Estimates from a network trained on simulations for materials that may not exist

largely disordered Lu/amorphous HfO2 stack; ML-DFT-r2SCAN (remark: a learned potential made the glass; this method failed a lab check); effective gate work function φm,eff 3.39 eV
NiTa/amorphous HfSiO4 stack; ML-DFT-r2SCAN (remark: a learned potential made the glass; this method failed a lab check); effective gate work function φm,eff 4.26 eV
Re3Sr/amorphous HfO2 stack; ML-DFT-r2SCAN (remark: a learned potential made the glass; this method failed a lab check); effective gate work function φm,eff 3.29 eV
Ag3Ti on amorphous Al2O3; ML-DFT-r2SCAN (remark: a learned potential made the glass; this method failed a lab check); effective gate work function φm,eff 3.98 eV
CuBe/amorphous HfO2 stack; ML-DFT-r2SCAN (remark: a learned potential made the glass; this method failed a lab check); effective gate work function φm,eff 3.70 eV
crystalline Ti3TaN4/amorphous HfO2 stack; ML-DFT-r2SCAN (remark: a learned potential made the glass; this method failed a lab check); effective gate work function φm,eff 3.65 eV
MoHf/amorphous ZrO2 stack; ML-DFT-r2SCAN (remark: a learned potential made the glass; this method failed a lab check); effective gate work function φm,eff 3.78 eV
SrBe/amorphous Al2O3 stack; ML-DFT-r2SCAN (remark: a learned potential made the glass; this method failed a lab check); effective gate work function φm,eff 3.25 eV
largely disordered AuLa/amorphous HfSiO4 stack; ML-DFT-r2SCAN (remark: a learned potential made the glass; this method failed a lab check); effective gate work function φm,eff 3.71 eV
largely disordered LuTi/amorphous ZrO2 stack; ML-DFT-r2SCAN (remark: a learned potential made the glass; this method failed a lab check); effective gate work function φm,eff 3.51 eV
crystalline RuIr on amorphous ZrO2 with 4.5 O/nm² between them; ML-DFT-r2SCAN (remark: a learned potential made the glass; this method failed a lab check); effective gate work function φm,eff 5.30 eV
largely disordered Fe3Hf on amorphous HfO2 with 4.5 O/nm² between them; ML-DFT-r2SCAN (remark: a learned potential made the glass; this method failed a lab check); effective gate work function φm,eff 3.99 eV
Sr3Au/amorphous HfO2 stack, with 2 O/nm² at the interface; ML-DFT-r2SCAN (remark: a learned potential made the glass; this method failed a lab check); effective gate work function φm,eff 3.33 eV
crystalline Ti3TaN4/amorphous HfO2 stack, with 4.5 O/nm² at the interface; ML-DFT-r2SCAN (remark: a learned potential made the glass; this method failed a lab check); effective gate work function φm,eff 4.93 eV
crystalline MoWN2/amorphous SiO2 stack; ML-DFT-r2SCAN (remark: a learned potential made the glass; this method failed a lab check); effective gate work function φm,eff 4.44 eV
largely disordered LaRe/amorphous HfSiO4 stack, with 2 O/nm² at the interface; ML-DFT-r2SCAN (remark: a learned potential made the glass; this method failed a lab check); effective gate work function φm,eff 3.54 eV
largely disordered AlCu/amorphous HfO2 stack; ML-DFT-r2SCAN (remark: a learned potential made the glass; this method failed a lab check); effective gate work function φm,eff 3.57 eV
PtIr/amorphous SiO2 stack; ML-DFT-r2SCAN (remark: a learned potential made the glass; this method failed a lab check); effective gate work function φm,eff 5.06 eV
BeSn on amorphous ZrO2; ML-DFT-r2SCAN (remark: a learned potential made the glass; this method failed a lab check); effective gate work function φm,eff 3.78 eV
VZn/amorphous HfO2 stack, with 4.5 O/nm² at the interface; ML-DFT-r2SCAN (remark: a learned potential made the glass; this method failed a lab check); effective gate work function φm,eff 4.24 eV
Sc3Mg on amorphous HfSiO4; ML-DFT-r2SCAN (remark: a learned potential made the glass; this method failed a lab check); effective gate work function φm,eff 3.68 eV
largely disordered HfV/amorphous SiO2 stack; ML-DFT-r2SCAN (remark: a learned potential made the glass; this method failed a lab check); effective gate work function φm,eff 3.54 eV
crystalline NbWC2 on amorphous HfO2; ML-DFT-r2SCAN (remark: a learned potential made the glass; this method failed a lab check); effective gate work function φm,eff 4.17 eV
RuIn/amorphous ZrO2 stack; ML-DFT-r2SCAN (remark: a learned potential made the glass; this method failed a lab check); effective gate work function φm,eff 4.00 eV
Tl3Hf/amorphous ZrO2 stack, with 2 O/nm² at the interface; ML-DFT-r2SCAN (remark: a learned potential made the glass; this method failed a lab check); effective gate work function φm,eff 3.73 eV
MoIr/amorphous Al2O3 stack; ML-DFT-r2SCAN (remark: a learned potential made the glass; this method failed a lab check); effective gate work function φm,eff 4.41 eV
Ag3Ca/amorphous HfO2 stack; ML-DFT-r2SCAN (remark: a learned potential made the glass; this method failed a lab check); effective gate work function φm,eff 3.40 eV
crystalline Hf3SrN4 on amorphous Al2O3 with 4.5 O/nm² between them; ML-DFT-r2SCAN (remark: a learned potential made the glass; this method failed a lab check); effective gate work function φm,eff 3.90 eV
crystalline MoTiN2/amorphous HfO2 stack, with 2 O/nm² at the interface; ML-DFT-r2SCAN (remark: a learned potential made the glass; this method failed a lab check); effective gate work function φm,eff 4.58 eV
Bi3Cu on amorphous ZrO2; ML-DFT-r2SCAN (remark: a learned potential made the glass; this method failed a lab check); effective gate work function φm,eff 4.40 eV
crystalline NbWC2/amorphous ZrO2 stack, with 7 O/nm² at the interface; ML-DFT-r2SCAN (remark: a learned potential made the glass; this method failed a lab check); effective gate work function φm,eff 4.29 eV
crystalline W3HfC4/amorphous SiO2 stack; ML-DFT-r2SCAN (remark: a learned potential made the glass; this method failed a lab check); effective gate work function φm,eff 4.06 eV